# Neural-network predictions for real and hypothetical materials

MgCr9Ni3Pd3 [Pmmm] / ML-r²SCAN / elastic tensor component C44: 80.2 GPa
Co7As [Pmm2, no. 25] / ML-r²SCAN / elastic tensor component C44: 75.0 GPa